Surrogate-model predictions

When the vacancy-gallium pair (V_B–Ga_As) in cubic BAs [F-43m] is calculated with estimated hybrid DFT (HSE06), the pair binding energy for Ga_As× + V_B× -> (Ga_As–V_B)× (energy released on pairing) is 1.73 eV. When the lanthanum-indium pair (La_Hf–In_Hf) in monoclinic HfO2 [P2_1/c] is calculated with ML-estimated hybrid DFT (HSE06), the pair binding energy for neutral defects (energy released on pairing) is 1.25 eV. When K on Si's site next to Mo on Si's site in 4H-SiC [P63mc] is calculated with ML-estimated hybrid DFT (HSE06), the pair binding energy for K_Si× + Mo_Si• -> (K_Si–Mo_Si)• (energy released on pairing) is 1.24 eV. We ran surrogate hybrid DFT (HSE06) on Ca on Al's site next to a vacancy of Al in θ-Al2O3 [C2/m] and found that its pair binding energy for neutral defects (energy released on pairing) is 1.5 eV. We ran ML-hybrid DFT (HSE06) on the tungsten-copper pair (W_Si–Cu_Zr) in zircon-type ZrSiO4 and found that its pair binding energy for Cu_Zr′′′ + W_Si• -> (Cu_Zr–W_Si)′′ (energy released on pairing) is 1.63 eV. We ran ML-hybrid DFT (HSE06) on the nickel-beryllium pair (Ni_i–Be_i) in wurtzite GaN and found that its pair binding energy for Fermi energy at mid-gap (energy released on pairing) is 0 eV. We ran ML-predicted hybrid DFT (HSE06) on Mg on Zn's site next to Zr on Zn's site in wurtzite ZnO [P63mc] and found that its pair binding energy for neutral defects (energy released on pairing) is 0.02 eV. When interstitial Cu next to interstitial Mn in C [Fd-3m] is calculated with ML-predicted hybrid DFT (HSE06), the pair binding energy for neutral defects (energy released on pairing) is 2.97 eV. We ran surrogate hybrid DFT (HSE06) on the vacancy-boron pair (V_Se–B_W) in 2H-WSe2 and found that its pair binding energy for B_W′′′ + V_Se× -> (B_W–V_Se)′′′ (energy released on pairing) is 0.43 eV. When the fluorine-phosphorus pair (F_i–P_B) in BN [F-43m] is calculated with ML-predicted hybrid DFT (HSE06), the pair binding energy for Fermi energy at the valence band edge (energy released on pairing) is -0.43 eV. We ran estimated hybrid DFT (HSE06) on Al on Y's site next to Lu on Y's site in cubic Y2O3 [Ia-3] and found that its pair binding energy for Al_Y′ + Lu_Y× -> (Al_Y–Lu_Y)′ (energy released on pairing) is 0.12 eV. When the potassium-arsenic pair (K_i–As_Si) in c-Si is calculated with ML-estimated hybrid DFT (HSE06), the pair binding energy for Fermi energy at the valence band edge (energy released on pairing) is -0.39 eV. We ran ML-estimated hybrid DFT (HSE06) on the zirconium-phosphorus pair (Zr_Zn–P_Zn) in cubic ZnS and found that its pair binding energy for neutral defects (energy released on pairing) is 1.08 eV. When Sc on Ga's site next to interstitial C in zinc-blende GaAs [F-43m] is calculated with surrogate hybrid DFT (HSE06), the pair binding energy for Sc_Ga× + C_i× -> (Sc_Ga–C_i)× (energy released on pairing) is 0.39 eV. We ran ML-predicted hybrid DFT (HSE06) on the fluorine-cadmium pair (F_O–Cd_Zn) in InGaZnO4 [P2/m] (modeled as an ordered alloy) and found that its pair binding energy for neutral defects (energy released on pairing) is 0.09 eV. We ran ML-predicted hybrid DFT (HSE06) on the gallium-iron pair (Ga_Ge–Fe_Ge) in Ge-I and found that its pair binding energy for Fe_Ge× + Ga_Ge′ -> (Fe_Ge–Ga_Ge)′ (energy released on pairing) is 0.04 eV.